Mg<sub>3</sub>NiO<sub>4</sub> (Pm-3m, cubic), at 300 K by ML-r²SCAN+U -> κ<sub>lat</sub> without phonon-isotope scattering 43 W m-1 K-1
Ca<sub>5</sub>V<sub>3</sub>O<sub>12</sub>Cl (P6<sub>3</sub>/m, hexagonal), temperature: 300 by ML-r2SCAN -> directionally averaged lattice thermal conductivity κ<sub>l</sub> at room temperature for a monoisotopic composition (Peierls–Boltzmann equation, r2SCAN) 1.16 W m-1 K-1
NaCuS (P6<sub>3</sub>/mmc, hexagonal), at 300 K by ML-r2SCAN -> κ<sub>lat</sub> without phonon-isotope scattering 3.3 W m-1 K-1
MgGaON (Pca2<sub>1</sub>, orthorhombic) by ML-r2SCAN -> directionally averaged lattice thermal conductivity κ<sub>l</sub> at room temperature for a monoisotopic composition (Peierls–Boltzmann equation, r2SCAN) 62 W m-1 K-1